| formula | theory | remark | result |
|---|---|---|---|
| non-crystalline Ge27Sb12Se33Te28 | ML-r2SCAN+D3 | a learned potential made the glass | estimated Eg (without band tails) 1.23 eV |
| non-crystalline 75SiO2-25Ta2O5 (mol%) | ML-HSE06 | a learned potential made the glass | estimated electronic gap counting tail states 5.19 eV |
| non-crystalline 39.7Sc2O3-32.8Al2O3-27.6SiO2 (mol%) | ML-r2SCAN | a learned potential made the glass | estimated electronic gap counting tail states 4.20 eV |
| non-crystalline Si0.83Sc0.17O1.393N0.348 | ML-HSE06 | a learned potential made the glass | estimated electronic gap counting tail states 4.57 eV |
| non-crystalline 58.7MgO-25.3Sc2O3-8La2O3-8SiO2 (mol%) | ML-r2SCAN | a learned potential made the glass | estimated electronic gap counting tail states 3.91 eV |
| non-crystalline Mg0.63Ge0.37O0.834N0.357 | ML-HSE06 | a learned potential made the glass | estimated electronic gap counting tail states 3.52 eV |
| non-crystalline 23.9Al2O3-45.1SiO2-16.9Sc2O3-14.1TiO2 (mol%) | ML-HSE06 | a learned potential made the glass | estimated electronic gap counting tail states 4.73 eV |
| non-crystalline 64.3SiO2-17Ta2O5-12.9MgO-5.8TiO2 (mol%) | ML-r2SCAN | a learned potential made the glass | estimated electronic gap counting tail states 3.55 eV |
| non-crystalline Sb13Ge12As4Se71 | ML-HSE06 | a learned potential made the glass | estimated Eg (without band tails) 2.06 eV |
| non-crystalline 65TiO2-35SiO2 (mol%) | ML-HSE06 | a learned potential made the glass | estimated electronic gap counting tail states 4.19 eV |
| amorphous Si83Sc17 oxide | ML-r2SCAN | a learned potential made the glass | estimated electronic gap counting tail states 4.55 eV |
| amorphous Ti77Al23 oxynitride with 35% N | ML-HSE06 | a learned potential made the glass | estimated electronic gap counting tail states 2.84 eV |
| amorphous Sb54Sr27Y19 oxide | ML-HSE06 | a learned potential made the glass | estimated electronic gap counting tail states 4.07 eV |
| non-crystalline Si0.66Mg0.22Ti0.12O1.024N0.504 | ML-HSE06 | a learned potential made the glass | estimated electronic gap counting tail states 3.26 eV |
| amorphous Si65La27Sr8 oxynitride with 20% N | ML-HSE06 | a learned potential made the glass | estimated electronic gap counting tail states 4.60 eV |
| amorphous Ge20B10S70 | ML-r2SCAN+D3 | a learned potential made the glass | estimated Eg (without band tails) 2.39 eV |